Output of a DFT surrogate for possibly hypothetical materials:

ML-r2SCAN predicts that hexagonal Hf3Be2B2 in #186 has a N(EF) of 0.392 per eV per atom.
ML-r2SCAN predicts that monoclinic Mg2Si7Al3 in #10 has a C_abs/V of a small sphere in water (700–1350 nm) of 3.68 μm²/μm³.
ML-r2SCAN gives tetragonal HfZn2Bi in #123 an imaginary part of the dielectric constant due to interband transitions at 0.75 eV of 30.0.
ML-r2SCAN+SOC gives rhombohedral Li7Sb2H8C4N9 in #166 a coefficient α of the SOC-induced valence-band spin splitting of 0.0000 eV Å.
ML-r2SCAN+rVV10 gives Zn(0001) on PdCoO2(01−12) (delafossite structure) (remark: this method failed a lab check) a contact angle (CA) of 0 °.
ML-r2SCAN predicts that monoclinic Sr2Ca(BS3)2 in #12 has a vib. free energy (298 K) of 5 meV/atom.
ML-r2SCAN+U and HSE06 predicts that Be7Si2W3O16 in Pmn21 has an effective g33 along the optimum direction of 13 mV m/N.
ML-r2SCAN+SOC gives orthorhombic Rb3Zr3Te3O7F13 in #64 a band gap Eg including spin-orbit coupling (r2SCAN) of 4.65 eV.
ML-r2SCAN gives trigonal Ca3Pt9GeB2 in #164 a speed of sound (longitudinal) of 4.09 km/s.
ML-r2SCAN+rVV10 predicts that rhombohedral Fr3Rb2AuSb2 in #166 has an effective mass of electrons in the (001) plane of 0.256 m₀.
ML-r2SCAN predicts that Ti2AgIn in P4/mmm has a crystal density of 7.27 g/cm^3.
ML-r2SCAN gives orthorhombic SrMgTiFe9Sn in #25 a net magnetization of 1.248 T.
ML-r2SCAN+rVV10 with HSE06 band edges predicts that the face-centered cubic Th(111)/cubic InP(110) interface (remark: this method failed a lab check) has a hole Schottky barrier of 1.09 eV.
ML-r2SCAN+rVV10 predicts that trigonal Mg3Te2S in #164 (at 300 K) has a heat-capacity-weighted anharmonic phonon linewidth as a percentage of frequency of 5.52.
ML-r2SCAN predicts that monoclinic Li3GdB2W2O12 in #15 has a spacing of the two lowest conduction bands in the spin channel of the CBM of 0.01 eV.
ML-r2SCAN+U predicts that AlRuVO5 in Cc has a net magnetization of 0.010 T.
ML-r2SCAN+U gives orthorhombic Mn3GeO4F2 in #62 a ∂Eg/∂p of -5 meV/GPa.
ML-r2SCAN gives rhombohedral ordered Zr0.25Hf0.75Rh in #166 a smallest eigenvalue of the unscreened plasma frequency tensor of 3.68 eV.
ML-r2SCAN predicts that a neutral F monovacancy (V_{F}) in trigonal NaMgGaF6 in #163 (F-rich) has an unrelaxed E_form of 6.5 eV.
ML-r2SCAN+U gives Sc2Mo2O7 in I41/a a log-log slope of magnetic moment versus volume of 0.15.
ML-r2SCAN gives rhombohedral La3Gd3Fe2O12 in #148 (at 300 K) a wave-like tunneling share of κL in percent of 18.3.
ML-r2SCAN+rVV10 gives amorphous C81B19 at 2.254 g/cm³ (remark: a learned potential made the glass; the potential biases the coordination) a mean coordination of 3.3.
ML-r2SCAN+rVV10 gives cubic TiCoSb(100)/trigonal AlPO4(0001) an interface dipole barrier of -1.79 eV.
ML-r2SCAN gives trigonal Ta3Al3V16Mo2 in #156 an optical dielectric constant (real part, 633 nm) of 1.0.
ML-r2SCAN+rVV10 predicts that TiN(001) on HfO2(100) (polar orthorhombic hafnia structure) (remark: this method failed a lab check) has a min(W_sep, 2γ_metal) of 1.39 J/m^2.
ML-r2SCAN+D4 gives a neutral Se monovacancy (V_{Se}) in monoclinic B2Se3 in #11 a net magnetic moment of the vacancy supercell relative to the pristine supercell of -0.002 μ_B.
ML-r2SCAN predicts that monoclinic Ba2Rh2Si in #15 has a solar energy absorption of an opaque layer of 49.4 %.
ML-r2SCAN gives tetragonal CaCu2O2 in #141 a maximum polar-mode LO frequency ωLO of 685 cm⁻¹.
ML-r2SCAN gives SrNi2P2 in I4/mmm a solar energy absorption of an opaque layer of 43.0 %.
ML-r2SCAN+rVV10 gives orthorhombic Sr2Si(100)/cubic SrTiO3(110), fit 4 an interface dipole barrier of -1.61 eV.
ML-r2SCAN+SOC gives orthorhombic TlBaF5 in #19 a k-linear conduction-band spin-splitting coefficient of 0.0591 eV Å.
ML-r2SCAN gives monoclinic MgCuGe2O6 in #14 a vib. free energy (1000 K) of -187 meV/atom.